Sc2Mn2Ga2C (C2/m, No. 12) by ML-DFT-r2SCAN -> least unscreened plasma energy over polarisations 1.70 eV